In place of calculations or measurements, all entries below give a machine-learned model's estimate of what the named method would yield. Some random noise has been added.

With the surrogate r2SCAN+rVV10 functional, the relaxed separation work for the Ag(111)/HfO2(101) (tetragonal zirconia structure) boundary decorated with C at a coverage of 0.83 ML (remark: this method failed a lab check: a work of adhesion's change between two substrates) works out to about 0.55 J/m².
The surrogate r2SCAN value of the relaxed adhesion energy (work per area to split the interface, minimized over which surface keeps the impurity) for Co(0001) bonded to tetragonal zirconia-type ZrO2(101) with F at 2/3 monolayer coverage in between (remark: not checked against measurements) is 1.30 J/m².
Going by surrogate r2SCAN+rVV10, the relaxed interfacial work of separation for Re(0001) on wolframite-type MgWO4(-111) with an amount of B equivalent to 0.79 ML between them (remark: this method failed a lab check: a work of adhesion's change between two substrates) should be 1.3 J/m2.
Within the surrogate r2SCAN+rVV10 approximation, the relaxed work of separation (impurity left on the energetically preferred surface) for the Ta(110)/WSi2(101) (molybdenum disilicide structure) interface with Cl impurities at 4.3e14 cm⁻² (remark: this method has passed no lab check, and failed one on pairs that react) takes the value 1.3 J/m2.
For the relaxed separation work of fluorite-type CaF2(111) coated with Ta(110), with 3.1 atoms/nm² of P at the boundary (remark: not checked against measurements), surrogate r2SCAN yields 0.3 J/m².
System: an interface holding 6.0 F atoms per square nanometre between Ti(0001) and rock salt-type ScN(001) (remark: this method failed its lab check); functional: surrogate r2SCAN+rVV10; work of separation after relaxation: 1.74 J/m2.
This section concerns an interface holding 13.7 atoms/nm² of S between Be(0001) and B-ended NbB2(0001) (aluminium diboride structure) (remark: not checked against measurements), whose relaxed separation work (lower of the values for leaving the impurity on the film or on the substrate) in surrogate r2SCAN is 0.92 J/m².
At the surrogate r2SCAN level, the separation energy per unit area (after relaxation, impurity kept on the side that minimizes the energy) for Cu(001) on MoB(112) (α-MoB structure) with an amount of Cl equivalent to 0.54 ML where the two meet (remark: not checked against measurements) is about 0.79 J/m².
With surrogate r2SCAN+rVV10, the work of separation (relaxed, with the impurity staying on whichever surface gives the lower energy) for an interface holding N impurities at 2.1e14 cm⁻² between Sc(0001) and In2O3(110) (bixbyite structure) (remark: this method failed a lab check: a work of adhesion's change between two substrates) is 6.4 J/m².
